# Output of a DFT surrogate for possibly hypothetical materials (not calculations)

ML-DFT (r2SCAN) run on non-crystalline Al-Zr-Si (21 at.% Zr and 7 at.% Si, balance Al) (remark: a learned potential made the glass) finished: mass per unit volume = 4.18 g/cm3
ML-DFT (r2SCAN) run on SiO2–Ir3Ti interface (remark: a learned potential made the glass; this method failed a lab check) finished: Φm,eff = 4.51 eV
ML-r²SCAN+rVV10 with HSE06 band edges run on antifluorite K2S (111) covered by trigonal Ti3O (0001) (remark: this method failed a lab check) finished: n-type Schottky barrier = -0.07 eV
ML-DFT (r2SCAN) run on rhombohedral MgGa6SiO12 (R-3), T = 300 K finished: κL (isotopically pure) = 10.0 W m-1 K-1
ML-r²SCAN+rVV10 run on cubic Ge (100) on top of tetragonal LaCuOS (102) (remark: this method failed a lab check) finished: work per unit area to separate the interface into two free surfaces = 1.07 J/m^2
ML-r²SCAN+rVV10 run on amorphous Ti72In28 oxide (remark: a learned potential made the glass) finished: energy of formation ΔEf = -2.98 eV per atom
ML-HSEsol run on monoclinic Cd2Cu6Sn2Te6Se5 (Cm) finished: estimated Eg = 0.00 eV
ML-DFT (r2SCAN) run on hexagonal YNiIn (P-6m2) finished: bulk modulus B = 86 GPa
ML-r²SCAN+rVV10 run on cubic K2NaYCl6 (Fm-3m) (remark: without LO-TO splitting) finished: highest Γ-point phonon frequency = 316 1/cm
ML-DFT (r2SCAN) run on tetragonal ZnGa4B2Se7 (I-4), temperature: 300 finished: Tr(κL)/3 of the isotopically pure material at 300 K (BTE, r2SCAN functional) = 7.8 W m-1 K-1
ML-DFT (r2SCAN) run on orthorhombic Ni7AlB4(201) slab (Cmmm) finished: WF = 5.12 eV
ML-hybrid DFT (HSE06) run on orthorhombic LiAlSn2PbS7 (Pmmm) finished: high-frequency dielectric constant ε∞ = 7.13
ML-r²SCAN+U run on KTlMnBr4 (P21/m) finished: estimated Eg = 3.98 eV
an ML model of a dielectric-dependent hybrid with spin–orbit coupling run on SrZrO3/SrSnO3 interface, strained to BaSnO3 (001) (remark: this method failed a lab check) finished: hole barrier from the first layer into the second layer = 0.06 eV
ML-r²SCAN+rVV10 with HSE06 band edges run on tetragonal ZrO2 (100)/SnC (110) [F-43m] interface finished: hole barrier from the film into the substrate = -2.84 eV
ML-DFT (r2SCAN) run on monoclinic KNaScInO4(011) slab (P21/m) finished: surface energy γ = 0.84 J/m^2
ML-DFT (r2SCAN) run on ZrO2–largely disordered Al3La interface (remark: a learned potential made the glass) finished: work of separation W_sep without relaxation = 2.54 J/m^2
ML-HSE06 with spin–orbit coupling run on SiGe (Ge fraction 0.3125)/SiGe (Ge fraction 0.6875) interface, strained to Ge (001) (remark: this method failed a lab check) finished: electron barrier from the first layer into the second layer = 0.37 eV
ML-r²SCAN+U+rVV10 run on trigonal EuFe3Cl10 (P-3m1), T = 300 K finished: κL (isotopically pure) = 0.79 W m-1 K-1
ML-DFT (r2SCAN) run on C9H12N2O2S (P21), (101) surface finished: surface energy γ = 0.07 J/m^2
ML-r²SCAN+U run on Ba2YWO6 (R-3m) finished: bulk modulus B = 133 GPa
ML-r²SCAN+U run on triclinic Ti6InHgO16 (P1) finished: bulk modulus B = 161 GPa
ML-r²SCAN with HSE06's shift run on Se-Sn-As-Te glass (27 at.% Sn, 20 at.% As and 16 at.% Te, balance Se) (remark: a learned potential made the glass; this method failed a lab check) finished: estimated band gap energy by the Tauc method = 0.72 eV
ML-hybrid DFT (HSE06) run on Si-La-O glass (cation ratio Si:La = 93:7) (remark: a learned potential made the glass) finished: estimated Eg (with band tails) = 6.15 eV